Every entry in this file is a machine-learned estimate of what the listed functional would return, not a calculated or measured result. Some random noise has been added.

Question: For Ca on Si's site next to interstitial W in diamond cubic Si (Fd-3m), what is the E_bind for neutral defects (> 0 is attractive) in surrogate HSE06? Answer: about 2.4 eV.
Turning to the Al3Sc(111)/AlF3(01-12) interface after the addition of a sheet density of 9.7e14 chlorine atoms per cm² (remark: this method failed a lab check: a work of adhesion's change between two substrates), the surrogate r2SCAN+rVV10 work of separation (relaxed, with the impurity staying on whichever surface gives the lower energy) amounts to 0.59 J/m^2.
Turning to cobalt in an interstitial position paired with lithium in an interstitial position in cuprite dicopper oxide, the surrogate HSE06 E_b (isolated defects minus complex) for neutral defects amounts to about 1.39 eV.
Note on the Sn(100)/TiN(001) junction incorporating chlorine at a coverage of 0.60 ML (remark: this method has passed no lab check, and failed one on pairs that react): relaxed separation work with surrogate r2SCAN+rVV10 is about 0.64 J/m^2.
The predicted separation energy per unit area (after relaxation, impurity kept on the side that minimizes the energy) for the Ag(111)/α-cristobalite-structured SiO2(101) interface after the addition of carbon at an areal density of 7.3 nm^-2 (remark: this method failed a lab check: a work of adhesion's change between two substrates), using surrogate r2SCAN+rVV10, is about 0.6 J/m^2.
With surrogate HSE06, the binding energy Eb (neutral pair from neutral constituents, energy cost of separating the pair) for the selenium–oxygen complex (Se_Ge–O_i) in zinc-blende SiGe (ordered alloy phase) is about 1.3 eV.
With the surrogate r2SCAN functional, the impurity-modified work of separation for Ta(110) on MgAl2O4(001) with hydrogen at a dose of 1.2e15 cm^-2 between them (remark: not checked against measurements) works out to 0.24 J/m^2.
